Estimates from a network trained on simulations for real and hypothetical materials.

When copper lead oxide (CuPbO₃) in Pmma (at 300 K) is calculated with ML-r2SCAN+rVV10, the percentage of κ_lat carried by phonon coherences is 4.9.
When zirconium tantalum oxide (ZrTaO₄) in C2/m is calculated with ML-DFT-r2SCAN, the r2SCAN band gap before spin-orbit correction is 0.35 eV.
We ran ML-DFT-r2SCAN on the La-Pd-Ti-Al compound La₂Pd₃TiAl₂ in P3m1 and found that its universal elastic anisotropy (AU) is 0.32.
We ran ML-DFT-r2SCAN on CoIr2 in Immm and found that its phonon contribution to the Helmholtz free energy (T = 200 K) is 6.8 meV/atom.
When lithium gallium tin fluoride (LiGaSn₂F₈) in P1̄ is calculated with ML-r2SCAN + spin-orbit coupling, the r2SCAN+SOC band gap is 4.14 eV.
When Tb on the Au site in Tb3Au3Sb4 in I-43d (in the growth limit that most favours this defect) is calculated with ML-r2SCAN with HSE06 band edges (remark: further charges may be stable), the E_form at the VBM (q = +2) is 3.69 eV.
When RuSbO5 in C2/c is calculated with ML-r2SCAN+U, the ΘCW is -348 K.
We ran ML-r2SCAN+U on Ni3Co2NbO9 in Ibam and found that its C44 is 80.3 GPa.
We ran ML-DFT-r2SCAN on strontium palladium tantalum oxide (SrPdTaO₆) in P312 and found that its C33 is 102 GPa.
We ran ML-r2SCAN+U+rVV10 shifted to the HSE06 gap on chromium rhodium bromide (CrRhBr₆) in C2 and found that its optical constant n at 589 nm is 2.51.
When Ba24Sr7CaSn16 in P1 is calculated with ML-DFT-r2SCAN, the maximum piezoelectric coupling k² for the thickness mode is 0.24 %.
We ran ML-r2SCAN shifted to the HSE06 gap on MgAg2CuF6 in P21/c and found that its energy at which direct absorption first reaches 10 per micrometre is 5.50 eV.